ML-r²SCAN+rVV10 predicts that the La (001)/scheelite-type CaWO<sub>4</sub> (001) interface (remark: this method failed a lab check) has a work of adhesion (capped at twice the metal surface energy) of 1.20 J/m².

ML-r²SCAN+rVV10 gives the Ti (0001)/ZrO<sub>2</sub> (100) (polar orthorhombic hafnia type) interface (remark: this method failed a lab check) a work of adhesion (capped at twice the metal surface energy) of 3.21 J/m².

ML-r²SCAN+rVV10 predicts that the Nb (110)/lithiophosphate-type Li<sub>3</sub>PO<sub>4</sub> (110) interface (remark: this method failed a lab check) has a work of adhesion (capped at twice the metal surface energy) of 0.68 J/m².

ML-r²SCAN+rVV10 gives Nb(110) on TeO2(101) (paratellurite structure) (remark: this method failed a lab check) a work of adhesion (capped at twice the metal surface energy) of 2.96 J/m².

ML-r²SCAN+rVV10 gives Y(0001) on Si3N4(10−10) (α-silicon nitride structure) (remark: this method failed a lab check) a work of adhesion (capped at twice the metal surface energy) of 2.51 J/m².

ML-r²SCAN+rVV10 predicts that the K (110)/Pt-terminated delafossite-type PtCoO<sub>2</sub> (0001) interface (remark: this method failed a lab check) has a work of adhesion (capped at twice the metal surface energy) of 0.295 J/m².

ML-r²SCAN+rVV10 predicts that the Ag (111)/Al-terminated 211 MAX-type Ti<sub>2</sub>AlC (0001) interface (remark: this method failed a lab check) has a work of adhesion (capped at twice the metal surface energy) of 2.33 J/m².

ML-r²SCAN+rVV10 gives the Ta (110)/W-terminated tungsten carbide-type WC (0001) interface (remark: this method failed a lab check) a work of adhesion (capped at twice the metal surface energy) of 5.7 J/m².

ML-r²SCAN+rVV10 predicts that the V (110)/rock salt-type NaF (110) interface (remark: this method failed a lab check) has a work of adhesion (capped at twice the metal surface energy) of 0.93 J/m².

ML-r²SCAN+rVV10 predicts that the TiN (001)/B-terminated rhombohedral MoB2-type MoB<sub>2</sub> (0001) interface (remark: this method failed a lab check) has a work of adhesion (capped at twice the metal surface energy) of 2.17 J/m².

ML-r²SCAN+rVV10 gives the Cr (110)/orthorhombic perovskite-type CaSnO<sub>3</sub> (001) interface (remark: this method failed a lab check) a work of adhesion (capped at twice the metal surface energy) of 3.19 J/m².

ML-r²SCAN+rVV10 gives the TiAl (101)/β-NaFeO2-type MgSiN<sub>2</sub> (010) interface (remark: this method failed a lab check) a work of adhesion (capped at twice the metal surface energy) of 2.40 J/m².

ML-r²SCAN+rVV10 gives the Os (0001)/B-type pentoxide-type Nb<sub>2</sub>O<sub>5</sub> (100) interface (remark: this method failed a lab check) a work of adhesion (capped at twice the metal surface energy) of 1.42 J/m².

ML-r²SCAN+rVV10 predicts that Os(0001) on Si2N2O(010) (sinoite structure) (remark: this method failed a lab check) has a work of adhesion (capped at twice the metal surface energy) of 2.40 J/m².

ML-r²SCAN+rVV10 gives the Ag (001)/anti-CdI2-type Ta<sub>2</sub>C (01−11) interface (remark: this method failed a lab check) a work of adhesion (capped at twice the metal surface energy) of 2.53 J/m².

ML-r²SCAN+rVV10 predicts that Re(0001) on NaTaO3(120) (orthorhombic perovskite structure) (remark: this method failed a lab check) has a work of adhesion (capped at twice the metal surface energy) of 1.24 J/m².

ML-r²SCAN+rVV10 predicts that the Pd (111)/CuAl2-type Ni<sub>2</sub>B (112) interface (remark: this method failed a lab check) has a work of adhesion (capped at twice the metal surface energy) of 3.72 J/m².

ML-r²SCAN+rVV10 gives the AgMg (110)/wurtzite-type ZnO (10−10) interface (remark: this method failed a lab check) a work of adhesion (capped at twice the metal surface energy) of 1.64 J/m².

ML-r²SCAN+rVV10 gives the Ag (001)/fluorite-type BaF<sub>2</sub> (110) interface (remark: this method failed a lab check) a work of adhesion (capped at twice the metal surface energy) of 0.387 J/m².

ML-r²SCAN+rVV10 gives the La (001)/scheelite-type PbWO<sub>4</sub> (001) interface (remark: this method failed a lab check) a work of adhesion (capped at twice the metal surface energy) of 1.44 J/m².

ML-r²SCAN+rVV10 gives In(101) on Y2SiO5(001) (X2 oxyorthosilicate structure) (remark: this method failed a lab check) a work of adhesion (capped at twice the metal surface energy) of 0.73 J/m².

ML-r²SCAN+rVV10 predicts that the Fe (110)/TaN (110) (rock salt type) interface (remark: this method failed a lab check) has a work of adhesion (capped at twice the metal surface energy) of 4.23 J/m².

ML-r²SCAN+rVV10 gives Bi(0001) on Ni2Si(210) (Co2Si structure) (remark: this method failed a lab check) a work of adhesion (capped at twice the metal surface energy) of 0.62 J/m².

ML-r²SCAN+rVV10 gives the RuAl (110)/Ti-terminated 312 MAX-type Ti<sub>3</sub>SiC<sub>2</sub> (0001) interface (remark: this method failed a lab check) a work of adhesion (capped at twice the metal surface energy) of 5.1 J/m².